# Estimates from a network trained on simulations for real and hypothetical materials

| Compound | Functional | Remark | Result |
|---|---|---|---|
| PbHfO3/K0.5Ag0.5Ta0.5Nb0.5O3 heterojunction on a (001) Y0.5Bi0.5ScO3 substrate | an ML model of a dielectric-dependent hybrid + SOC | this method failed a lab check | valence band lineup (PbHfO3 measured from K0.5Ag0.5Ta0.5Nb0.5O3) 0.55 eV |
| KNbO3/Ba0.5Sr0.5ZrO3 on PbSnO3(001) | an ML model of a dielectric-dependent hybrid + SOC | this method failed a lab check | valence band lineup (KNbO3 measured from Ba0.5Sr0.5ZrO3) 0.63 eV |
| β-Al1.25In0.25Ga0.5O3/β-Al0.75In0.5Ga0.75O3 on β-Ga2O3(001) | an ML model of a dielectric-dependent hybrid + SOC | this method failed a lab check | valence band lineup (β-Al1.25In0.25Ga0.5O3 measured from β-Al0.75In0.5Ga0.75O3) -0.34 eV |
| BaSnO3/CaZrO3 on BaSn0.5Ge0.5O3(001) | an ML model of a dielectric-dependent hybrid + SOC | this method failed a lab check | valence band lineup (BaSnO3 measured from CaZrO3) -0.21 eV |
| β-Al0.75In0.5Ga0.75O3/β-AlIn0.25Ga0.75O3 heterojunction on a (001) β-Al0.25Ga1.75O3 substrate | an ML model of a dielectric-dependent hybrid + SOC | this method failed a lab check | valence band lineup (β-Al0.75In0.5Ga0.75O3 measured from β-AlIn0.25Ga0.75O3) 0.27 eV |
| La0.5Bi0.5InO3/BiScO3 heterojunction on a (001) BiScO3 substrate | an ML model of a dielectric-dependent hybrid + SOC | this method failed a lab check | valence band lineup (La0.5Bi0.5InO3 measured from BiScO3) -0.10 eV |
| β-Al0.5In0.25Ga1.25O3/β-AlGaO3 heterojunction on a (001) β-Al0.5Ga1.5O3 substrate | an ML model of a dielectric-dependent hybrid + SOC | this method failed a lab check | valence band lineup (β-Al0.5In0.25Ga1.25O3 measured from β-AlGaO3) 0.21 eV |
| β-Al0.5In0.5GaO3/β-AlGaO3 heterojunction on a (−201) β-Al0.25Ga1.75O3 substrate | an ML model of a dielectric-dependent hybrid + SOC | this method failed a lab check | valence band lineup (β-Al0.5In0.5GaO3 measured from β-AlGaO3) 0.61 eV |
| KTa0.5Sb0.5O3/KTa0.5Nb0.5O3 heterojunction on a (001) K0.5Ag0.5TaO3 substrate | an ML model of a dielectric-dependent hybrid + SOC | this method failed a lab check | valence band lineup (KTa0.5Sb0.5O3 measured from KTa0.5Nb0.5O3) -0.43 eV |
| BaZr0.25Ti0.75O3/KTa0.25Sb0.75O3 on Ba0.5Pb0.5Hf0.25Ti0.75O3(001) | an ML model of a dielectric-dependent hybrid + SOC | this method failed a lab check | valence band lineup (BaZr0.25Ti0.75O3 measured from KTa0.25Sb0.75O3) 0.44 eV |
| LaLuO3/Sr0.5Pb0.5SnO3 on KNbO3(001) | an ML model of a dielectric-dependent hybrid + SOC | this method failed a lab check | valence band lineup (LaLuO3 measured from Sr0.5Pb0.5SnO3) 0.05 eV |
| β-Al0.25In0.5Ga1.25O3/β-In0.5Ga1.5O3 heterojunction on a (010) β-Al0.75In0.5Ga0.75O3 substrate | an ML model of a dielectric-dependent hybrid + SOC | this method failed a lab check | valence band lineup (β-Al0.25In0.5Ga1.25O3 measured from β-In0.5Ga1.5O3) 0.09 eV |
| PbTiO3/PbHf0.25Ti0.75O3 on SrTiO3(001) | an ML model of a dielectric-dependent hybrid + SOC | this method failed a lab check | valence band lineup (PbTiO3 measured from PbHf0.25Ti0.75O3) 0.06 eV |
| SrSn0.5Ge0.5O3/Ba0.5Ca0.5TiO3 heterojunction on a (001) K0.5Na0.5TaO3 substrate | an ML model of a dielectric-dependent hybrid + SOC | this method failed a lab check | valence band lineup (SrSn0.5Ge0.5O3 measured from Ba0.5Ca0.5TiO3) -0.59 eV |
| β-Al0.25In0.5Ga1.25O3/β-Al0.75Ga1.25O3 heterojunction on a (−201) β-Ga2O3 substrate | an ML model of a dielectric-dependent hybrid + SOC | this method failed a lab check | valence band lineup (β-Al0.25In0.5Ga1.25O3 measured from β-Al0.75Ga1.25O3) 0.47 eV |
| BaZr0.25Ge0.75O3/K0.5Na0.5Ta0.25Nb0.75O3 heterojunction on a (001) SrTiO3 substrate | an ML model of a dielectric-dependent hybrid + SOC | this method failed a lab check | valence band lineup (BaZr0.25Ge0.75O3 measured from K0.5Na0.5Ta0.25Nb0.75O3) 0.12 eV |